Values estimated by a neural network for possibly hypothetical materials (not simulated directly):

With ML-r²SCAN, we obtain for Sc2O3–HfO2–Al2O3 glass (30.5 mol% Sc2O3, 47.3 mol% HfO2, 22.1 mol% Al2O3) (remark: a learned potential made the glass) a static dielectric constant of 17.

With ML-r²SCAN, we obtain for non-crystalline (In2O3)0.315(SnO2)0.462(Ga2O3)0.223 (remark: a learned potential made the glass) a static dielectric constant of 15.